Estimates from a network trained on simulations for materials that may not exist (not calculations).

ML-HSE06 + SOC gives Al0.125Ga0.875N/Mg0.1875Zn0.8125O on AlN(0001) (remark: this method failed a lab check) an electron barrier from the first layer into the second of -0.33 eV.
ML-r²SCAN predicts that a (010) slab of Mg3Zr7NbN5 (space group Cmmm) has a work function of 3.26 eV.
an ML model of the study of a defect (r2SCAN, against HSE06's band edges) gives the Sn interstitial in YAg2ScTeSe3 (space group P3m1) (remark: further charges may be stable) a defect's formation energy in mid-gap, under the growth that favours it of 2.43 eV.
ML-r²SCAN predicts that Rb2Na2Sr3Cd3O8 (space group C2/c) (remark: without LO-TO splitting) has a highest zone-center phonon of 527 cm⁻¹.
ML-r2SCAN+rVV10 gives melt-quenched amorphous Ge38Se17Te45 (remark: a learned potential made the glass) a Young's modulus of 22.7 GPa.
ML-r²SCAN gives Cr2Co3Ni3 (space group Pmmm) a shear modulus of 108 GPa.
ML-r2SCAN with hybrid band edges gives a film of a-BiScO3 on ML WS2 (remark: a learned potential made the glass; this method failed a lab check) an electron barrier of 1.30 eV.
ML-r²SCAN gives the (001) surface of Sc2WO6 (space group P-31m) (from the bulk band edges) an ionization energy of 7.26 eV.
an ML model of a dielectric-dependent hybrid + SOC predicts that La0.5Bi0.5InO3/PbHfO3 on KTaO3(001) (remark: this method failed a lab check) has a hole barrier from the first layer into the second of 0.07 eV.
ML-r2SCAN+rVV10 with HSE06 band edges predicts that a Zn-on-Sr antisite defect in SrZn2As2 (space group P-3m1) (growth conditions giving the lowest defect formation energy) (remark: further charges may be stable) has a formation energy with Fermi level in mid gap of 0.96 eV.
ML-r²SCAN predicts that a dilute Zn solute in Hf (space group P63/mmc) has a heat of solution from its element of 0.03 eV.
ML-r²SCAN predicts that melt-quenched amorphous Nb2O5/Bi2O3/Al2O3-doped HfO2 (11.3 mol% Nb2O5, 5.4 mol% Bi2O3 and 2.4 mol% Al2O3) (remark: a learned potential made the glass) has a static dielectric constant of 20.4.
ML-r2SCAN+rVV10 with HSE06 band edges gives a F dopant on a S site in SnS2 (stannic sulfide) (space group R-3m) (growth conditions giving the lowest defect formation energy) (remark: further charges may be stable) a formation energy with Fermi level in mid gap of 0.20 eV.
ML-r2SCAN+rVV10 gives (H5O2)(BF4) (space group P21/c) a formation energy of -1.89 eV per atom.
ML-r2SCAN+U gives the (001) surface of Ba2Mn2O5 (space group P1) (from the bulk band edges) an ionization energy of 4.23 eV.
ML-r2SCAN+rVV10 predicts that amorphous Al46Si24Hf16Ba14 oxide (remark: a learned potential made the glass) has a formation energy of -3.28 eV/atom.
ML-r2SCAN+rVV10 gives CsAuPuSe3 (space group Cmcm) an estimated band gap of 0.17 eV.
an ML model of the study of a defect (r2SCAN+rVV10, against HSE06's band edges) predicts that the B interstitial in HoSeBr (space group Pmmn) (remark: further charges may be stable) has a defect's formation energy in mid-gap, under the growth that favours it of 3.58 eV.
an ML model of a dielectric-dependent hybrid + SOC gives the β-In0.5Ga1.5O3/β-Al0.75In0.25GaO3 heterojunction, (010) orientation, at the in-plane lattice constant of β-Ga2O3 (remark: this method failed a lab check) a hole barrier from the first layer into the second of 0.02 eV.
ML-r²SCAN predicts that NaNiPS4 (space group I4/mcm) has a bulk modulus of 19.5 GPa.
ML-r2SCAN+rVV10 predicts that amorphous Si64La36 oxide (remark: a learned potential made the glass) has a formation energy of -3.30 eV/atom.
ML-r²SCAN predicts that Ag5GeMo7SeS16 (space group Pm) has a formation energy of -0.68 eV per atom.
ML-r2SCAN+rVV10 predicts that the (10-11) surface of NbZn2 (space group P6222) has a surface energy of 2.24 J/m².
ML-r2SCAN+U gives CuMoTeO6 (space group P-421m) an electron effective mass of 6.9 electron masses.
ML-r2SCAN+D3 gives melt-quenched amorphous As18S82 (remark: a learned potential made the glass) a formation energy of 0.02 eV/atom.
ML-r2SCAN+rVV10 with HSE06 band edges gives AlGaAs2(112) [zincblende (110)] covered by CoPt(001) (remark: this method failed a lab check) an electron barrier of 0.85 eV.
ML-r²SCAN gives Na20Co3Se12O5 (space group C2/m) a static dielectric constant of 10.3.
ML-r2SCAN with HSE06's shift gives melt-quenched amorphous Ti0.53Si0.47OxNy (N/(N+O) = 0.13) (remark: a learned potential made the glass; this method failed a lab check) an estimated Tauc gap of 3.85 eV.
ML-HSE06 gives NaZr2VF11 (space group C2/m) an electronic permittivity of 2.21.
ML-r²SCAN predicts that La/Ca site exchange in CaLa2ZrO6 (space group R-3) (charge: 0) has an energy to exchange two nearby atoms of 0.86 eV.
ML-HSE06 + SOC predicts that the Si/Si0.40625Ge0.59375 heterojunction, (001) orientation, at the in-plane lattice constant of Si0.40625Ge0.59375 (remark: this method failed a lab check) has a hole barrier from the first layer into the second of -0.32 eV.
ML-r²SCAN predicts that Re5Fe2 (space group R-3m) has a shear modulus of 122 GPa.